Learned estimates of DFT results:

ML-HSE06 + SOC gives the HgxMg1−xTe (x = 0.625)/Cd0.5Mg0.5S0.3125Se0.3125Te0.375 heterojunction, pseudomorphic on MgS0.25Te0.75(001) (remark: this method failed a lab check) a valence band lineup (Hg0.625Mg0.375Te measured from Cd0.5Mg0.5S0.3125Se0.3125Te0.375) of 0.81 eV.
ML-HSE06 + SOC gives the AlxGa1−xAs (x = 0.6875)/GaAs1−xPx (x = 0.5625) heterojunction, pseudomorphic on InP(001) (remark: this method failed a lab check) a valence band lineup (Al0.6875Ga0.3125As measured from GaAs0.4375P0.5625) of -0.28 eV.
ML-HSE06 + SOC predicts that In0.4375Ga0.5625As/Al0.5625Ga0.4375As on Al0.5625Ga0.4375P(001) (remark: this method failed a lab check) has a valence band lineup (In0.4375Ga0.5625As measured from Al0.5625Ga0.4375As) of 0.51 eV.
ML-HSE06 + SOC predicts that In0.1875Al0.8125As0.875Sb0.125/Zn0.4375Cd0.5625Te on Zn0.125Cd0.875Se(001) (remark: this method failed a lab check) has a valence band lineup (In0.1875Al0.8125As0.875Sb0.125 measured from Zn0.4375Cd0.5625Te) of -0.18 eV.
ML-HSE06 + SOC predicts that the GaSb/In0.625Ga0.375As0.6875Sb0.3125 heterojunction, pseudomorphic on In0.375Al0.625Sb(110) (remark: this method failed a lab check) has a valence band lineup (GaSb measured from In0.625Ga0.375As0.6875Sb0.3125) of 0.25 eV.
ML-HSE06 + SOC gives the CdTe/Cd0.875Mg0.125Se0.1875Te0.8125 heterojunction, pseudomorphic on CdTe(001) (remark: this method failed a lab check) a valence band lineup (CdTe measured from Cd0.875Mg0.125Se0.1875Te0.8125) of 0.11 eV.
ML-HSE06 + SOC predicts that the InxGa1−xAs (x = 0.875)/InxGa1−xSb (x = 0.25) heterojunction, pseudomorphic on Hg0.625Cd0.375S(001) (remark: this method failed a lab check) has a valence band lineup (In0.875Ga0.125As measured from In0.25Ga0.75Sb) of -0.81 eV.
ML-HSE06 + SOC predicts that the InxAl1−xSb (x = 0.25)/InAs1−xSbx (x = 0.125) heterojunction, pseudomorphic on InAs(001) (remark: this method failed a lab check) has a valence band lineup (In0.25Al0.75Sb measured from InAs0.875Sb0.125) of 0.26 eV.
ML-HSE06 + SOC predicts that the In0.375Ga0.625As0.125Sb0.875/In0.5625Al0.0625Ga0.375As0.5Sb0.5 heterojunction, pseudomorphic on GaSb(001) (remark: this method failed a lab check) has a valence band lineup (In0.375Ga0.625As0.125Sb0.875 measured from In0.5625Al0.0625Ga0.375As0.5Sb0.5) of 0.30 eV.
ML-HSE06 + SOC predicts that In0.8125Al0.1875P/CdS0.5625Se0.4375 on GaSb(110) (remark: this method failed a lab check) has a valence band lineup (In0.8125Al0.1875P measured from CdS0.5625Se0.4375) of 0.69 eV.
ML-HSE06 + SOC gives the AlSb/AlAs1−xSbx (x = 0.875) heterojunction, pseudomorphic on GaSb(001) (remark: this method failed a lab check) a valence band lineup (AlSb measured from AlAs0.125Sb0.875) of 0.08 eV.
ML-HSE06 + SOC gives In0.375Ga0.625As0.125Sb0.875/Al0.8125Ga0.1875As0.4375Sb0.5625 on GaSb(001) (remark: this method failed a lab check) a valence band lineup (In0.375Ga0.625As0.125Sb0.875 measured from Al0.8125Ga0.1875As0.4375Sb0.5625) of 0.52 eV.